Estimated by a model fitted to DFT

{"formula": "cubic diamond (C)", "case": "Sn substitutional complexed with F at an interstitial site", "xc": "ML-HSE", "pairing energy for Sn(C)× + Fᵢ′ -> (Sn(C)–Fᵢ)′ (> 0 is attractive) [eV]": 0.04}
{"formula": "hexagonal La₂O₃", "case": "C on the La site complexed with a La vacancy defect", "xc": "ML-HSE", "pairing energy for neutral defects (> 0 is attractive) [eV]": 4.49}
{"formula": "rhombohedral LaAlO₃", "case": "Cl on the O site complexed with Mg on the La site", "xc": "ML-estimated HSE", "pairing energy for neutral defects (> 0 is attractive) [eV]": 5.83}
{"formula": "α-Al2O3", "sg": "R-3c", "case": "Be on Al's site next to interstitial Na", "xc": "surrogate HSE", "pairing energy for Be(Al)× + Naᵢ• -> (Be(Al)–Naᵢ)• (> 0 is attractive) [eV]": 0.6}
{"formula": "monoclinic HfO₂", "sg": "P2₁/c", "case": "Br on the O site complexed with H at an interstitial site", "xc": "estimated HSE", "pairing energy for Br(O)••• + Hᵢ• -> (Br(O)–Hᵢ)•••• (> 0 is attractive) [eV]": -0.43}
{"formula": "beta-Ga₂O₃", "sg": "C2/m", "case": "Sn on the Ga site complexed with a Ga interstitial", "xc": "surrogate HSE", "pairing energy for neutral defects (> 0 is attractive) [eV]": -0.23}
{"formula": "wurtzite GaN", "sg": "P6₃mc", "case": "Y on the Ga site complexed with C at an interstitial site", "xc": "ML-estimated HSE", "pairing energy for neutral defects (> 0 is attractive) [eV]": 0.39}
{"formula": "c-Si", "case": "In substitutional complexed with N at an interstitial site", "xc": "surrogate HSE", "pairing energy for In(Si)′ + Nᵢ• -> (In(Si)–Nᵢ)× (> 0 is attractive) [eV]": 1.09}
{"formula": "zinc blende Si₀.₅Ge₀.₅", "case": "Al on the Si site complexed with Cr at an interstitial site, an ordered alloy", "xc": "ML-HSE", "pairing energy for Al(Si)′ + Crᵢ•• -> (Al(Si)–Crᵢ)• (> 0 is attractive) [eV]": 0.86}
{"formula": "2H-WS₂", "case": "Y on the W site complexed with a W vacancy defect", "xc": "ML-HSE", "pairing energy for neutral defects (> 0 is attractive) [eV]": 2.09}
{"formula": "InGaZnO₄", "sg": "P2/m", "case": "Zn-on-Ga antisite defect complexed with an O interstitial, an ordered alloy", "xc": "ML-predicted HSE", "pairing energy for Zn(Ga)′ + Oᵢ• -> (Zn(Ga)–Oᵢ)× (> 0 is attractive) [eV]": 0.73}
{"formula": "rutile TiO₂", "case": "Ta on the Ti site complexed with Cu at an interstitial site", "xc": "estimated HSE", "pairing energy for Ta(Ti)• + Cuᵢ•• -> (Ta(Ti)–Cuᵢ)••• (> 0 is attractive) [eV]": -0.04}
{"formula": "monoclinic ZrO₂", "case": "Fe on the Zr site complexed with N on the O site", "xc": "surrogate HSE", "pairing energy for Fe(Zr)• + N(O)••••• -> (Fe(Zr)–N(O))•••••• (> 0 is attractive) [eV]": 0.44}
{"formula": "wurtzite ZnO", "sg": "P63mc", "case": "F on O's site next to interstitial Co", "xc": "ML-predicted HSE", "pairing energy for neutral defects (> 0 is attractive) [eV]": -0.55}
{"formula": "ordered Hf₀.₅Zr₀.₅O₂", "sg": "Pc", "case": "Al on the Hf site complexed with Ti on the Zr site, an ordered alloy", "xc": "ML-predicted HSE", "pairing energy for Al(Hf)• + Ti(Zr)• -> (Al(Hf)–Ti(Zr))•• (> 0 is attractive) [eV]": 0.24}
{"formula": "wurtzite AlN", "case": "H at an interstitial site complexed with O at an interstitial site", "xc": "ML-estimated HSE", "pairing energy for Hᵢ• + Oᵢ× -> (Hᵢ–Oᵢ)• (> 0 is attractive) [eV]": 0.78}
{"formula": "zinc blende ZnTe", "case": "Ga on the Zn site complexed with F at an interstitial site", "xc": "ML-HSE", "pairing energy for neutral defects (> 0 is attractive) [eV]": 2.57}
{"formula": "4H-SiC", "case": "Ge on the Si site complexed with Li at an interstitial site", "xc": "estimated HSE", "pairing energy for E_F at midgap (> 0 is attractive) [eV]": 0.12}
{"formula": "Cu2O", "sg": "Pn-3m", "case": "C on O's site next to Ga on O's site", "xc": "estimated HSE", "pairing energy for C(O)′ + Ga(O)• -> (C(O)–Ga(O))× (> 0 is attractive) [eV]": 1.5}
{"formula": "MgO", "sg": "Fm-3m", "case": "B on Mg's site next to Te on O's site", "xc": "ML-HSE", "pairing energy for B(Mg)× + Te(O)× -> (B(Mg)–Te(O))× (> 0 is attractive) [eV]": 1.82}
{"formula": "β-Si₃N₄", "case": "Mg on the Si site complexed with vanadium at an interstitial site", "xc": "ML-HSE", "pairing energy for Mg(Si)′′ + vanadiumᵢ× -> (Mg(Si)–vanadiumᵢ)′′ (> 0 is attractive) [eV]": 0.47}
{"formula": "hexagonal BN", "case": "F on the N site complexed with Sn on the B site", "xc": "estimated HSE", "pairing energy for neutral defects (> 0 is attractive) [eV]": 3.8}
{"formula": "zinc-blende ZnS", "sg": "F-43m", "case": "Ti on Zn's site next to a vacancy of S", "xc": "ML-predicted HSE", "pairing energy for E_F at the CBM (> 0 is attractive) [eV]": 1.11}
{"formula": "HfSiO₄", "sg": "I4₁/amd", "case": "Ba on the Si site complexed with Ti on the Si site", "xc": "ML-HSE", "pairing energy for neutral defects (> 0 is attractive) [eV]": 0.59}